Compound	Symmetry	Method	Result
CoN	Fm-3m	ML-r²SCAN	mean linear CTE at 300 K 7.8 ×10⁻⁶ K⁻¹
Ni3Nb7O20	Cm, no. 8	ML-r²SCAN	mean linear CTE at 300 K 5.3 ×10⁻⁶ K⁻¹
CuFeTeSe	Pmm2, no. 25	ML-r2SCAN+rVV10, quasi-harmonic to first order	αV/3 at 300 K (r2SCAN) 8.7 ×10⁻⁶ K⁻¹
Ba2Bi2O2S3	C2/m	ML-r2SCAN+rVV10, quasi-harmonic to first order	αV/3 at 300 K (r2SCAN) 15.4 ×10⁻⁶ K⁻¹
Zr6Si3Sn9Ge2O40	Immm, no. 71	ML-r2SCAN, quasi-harmonic to first order	αV/3 at 300 K (r2SCAN) 3.9 ×10⁻⁶ K⁻¹
H32C24N2O13	Aem2, no. 39	ML-r²SCAN	mean linear CTE at 300 K 21.9 ×10⁻⁶ K⁻¹
Ti2AlN	P63/mmc	ML-r²SCAN	mean linear CTE at 300 K 7.4 ×10⁻⁶ K⁻¹
NaB3As	C2/m, no. 12	ML-r²SCAN	mean linear CTE at 300 K 13.8 ×10⁻⁶ K⁻¹
ScIrSi3	I4mm, no. 107	ML-r2SCAN, quasi-harmonic to first order	αV/3 at 300 K (r2SCAN) 9.2 ×10⁻⁶ K⁻¹
Zr6Fe16Ga7	R3m, no. 160	ML-r2SCAN, quasi-harmonic to first order	αV/3 at 300 K (r2SCAN) 9.4 ×10⁻⁶ K⁻¹
Pd16Se7	I-43m, no. 217	ML-r2SCAN, quasi-harmonic to first order	αV/3 at 300 K (r2SCAN) 11.7 ×10⁻⁶ K⁻¹
Sc6Ga6Ni2Sn2Ge5	Pm, no. 6	ML-r2SCAN, quasi-harmonic to first order	αV/3 at 300 K (r2SCAN) 13.4 ×10⁻⁶ K⁻¹
Y3SnC	Pm-3m, no. 221	ML-r2SCAN, quasi-harmonic to first order	αV/3 at 300 K (r2SCAN) 8.6 ×10⁻⁶ K⁻¹
PbZrO3	R-3c	ML-r²SCAN	mean linear CTE at 300 K 6.4 ×10⁻⁶ K⁻¹
Cu2GeS3	Cmc21, no. 36	ML-r²SCAN	mean linear CTE at 300 K 11.2 ×10⁻⁶ K⁻¹
RhAg8	I4/mmm	ML-r2SCAN, quasi-harmonic to first order	αV/3 at 300 K (r2SCAN) 18.0 ×10⁻⁶ K⁻¹
Mg4NiZn2	R-3m, no. 166	ML-r2SCAN, quasi-harmonic to first order	αV/3 at 300 K (r2SCAN) 20.0 ×10⁻⁶ K⁻¹
ZrTiCuZn	P4mm, no. 99	ML-r²SCAN	mean linear CTE at 300 K 10.7 ×10⁻⁶ K⁻¹
NdTb	P-6m2, no. 187	ML-r2SCAN, quasi-harmonic to first order	αV/3 at 300 K (r2SCAN) 9.6 ×10⁻⁶ K⁻¹
Gd2SnO5	P21/c, no. 14	ML-r²SCAN	mean linear CTE at 300 K 7.5 ×10⁻⁶ K⁻¹
NbPt2Zn	I4/mmm, no. 139	ML-r2SCAN, quasi-harmonic to first order	αV/3 at 300 K (r2SCAN) 9.5 ×10⁻⁶ K⁻¹
YPt5Si	P4/mmm, no. 123	ML-r2SCAN, quasi-harmonic to first order	αV/3 at 300 K (r2SCAN) 9.1 ×10⁻⁶ K⁻¹
PdS2	Pbca, no. 61	ML-r2SCAN+rVV10	mean linear CTE at 300 K 7.6 ×10⁻⁶ K⁻¹
Ta2WCN2	P3m1, no. 156	ML-r2SCAN, quasi-harmonic to first order	αV/3 at 300 K (r2SCAN) 4.2 ×10⁻⁶ K⁻¹
Mg3Fe20P6	Fm-3m, no. 225	ML-r²SCAN	mean linear CTE at 300 K 13.2 ×10⁻⁶ K⁻¹
Ga4Ge3	C2/m, no. 12	ML-r2SCAN, quasi-harmonic to first order	αV/3 at 300 K (r2SCAN) 11.7 ×10⁻⁶ K⁻¹
SrSbO2Te	Cmcm, no. 63	ML-r2SCAN, quasi-harmonic to first order	αV/3 at 300 K (r2SCAN) 16.8 ×10⁻⁶ K⁻¹
V6TcSb9Mo2	Fddd	ML-r2SCAN, quasi-harmonic to first order	αV/3 at 300 K (r2SCAN) 10.9 ×10⁻⁶ K⁻¹
GaSbO4	P21/c, no. 14	ML-r2SCAN, quasi-harmonic to first order	αV/3 at 300 K (r2SCAN) 5.2 ×10⁻⁶ K⁻¹
MoAg3	P-6m2	ML-r²SCAN	mean linear CTE at 300 K 16.6 ×10⁻⁶ K⁻¹
Th3MgNi12	P63/mcm, no. 193	ML-r2SCAN, quasi-harmonic to first order	αV/3 at 300 K (r2SCAN) 11.1 ×10⁻⁶ K⁻¹
Hf18Ti7N19	Pmmm, no. 47	ML-r2SCAN, quasi-harmonic to first order	αV/3 at 300 K (r2SCAN) 6.2 ×10⁻⁶ K⁻¹